Neural-network predictions for materials that may not exist (not calculations):

We ran ML-r2SCAN with spin–orbit coupling on Sr<sub>2</sub>BiInO<sub>5</sub> (space group Cmc2<sub>1</sub>) and found that its linear spin-splitting coefficient of the conduction band is 0.2400 eV Å. When RbBaAs<sub>3</sub> (space group C2/m) is calculated with ML-r2SCAN with spin–orbit coupling, the linear spin-splitting coefficient of the conduction band is 0.0000 eV Å. We ran ML-r2SCAN with spin–orbit coupling on C<sub>16</sub>H<sub>24</sub>Cl<sub>2</sub>N<sub>4</sub>O<sub>2</sub>Mo<sub>2</sub> (space group P-1) and found that its linear spin-splitting coefficient of the conduction band is 0.0000 eV Å. When TeF (space group C2/m) is calculated with ML-r2SCAN with spin–orbit coupling, the linear spin-splitting coefficient of the conduction band is 0.0000 eV Å. We ran ML-r2SCAN with spin–orbit coupling on C<sub>14</sub>H<sub>6</sub>CoKN<sub>2</sub>O<sub>8</sub> (space group I4<sub>1</sub>/a) and found that its linear spin-splitting coefficient of the conduction band is 0.0000 eV Å. We ran ML-r2SCAN with spin–orbit coupling on Ag3PdSc3O8 (space group C2/m) and found that its linear spin-splitting coefficient of the conduction band is 0.0000 eV Å. We ran ML-r2SCAN with spin–orbit coupling on Na3Ge(HF2)F6 (space group C2/c) and found that its linear spin-splitting coefficient of the conduction band is 0.0000 eV Å. When Sr<sub>2</sub>AlGeAs (space group P2<sub>1</sub>/m) is calculated with ML-r2SCAN with spin–orbit coupling, the linear spin-splitting coefficient of the conduction band is 0.0000 eV Å. We ran ML-r2SCAN with spin–orbit coupling on Zr<sub>4</sub>H<sub>4</sub>N<sub>6</sub>O<sub>7</sub> (space group P-1) and found that its linear spin-splitting coefficient of the conduction band is 0.0000 eV Å. We ran ML-r2SCAN with spin–orbit coupling on KRbSiSeS2 (space group C2/m) and found that its linear spin-splitting coefficient of the conduction band is 0.0000 eV Å. When C<sub>10</sub>H<sub>18</sub>N<sub>8</sub>S<sub>2</sub> (space group C2/c) is calculated with ML-r2SCAN with spin–orbit coupling, the linear spin-splitting coefficient of the conduction band is 0.0000 eV Å. When Si2Sb2O7 (space group P21) is calculated with ML-r2SCAN with spin–orbit coupling, the linear spin-splitting coefficient of the conduction band is 0.1601 eV Å.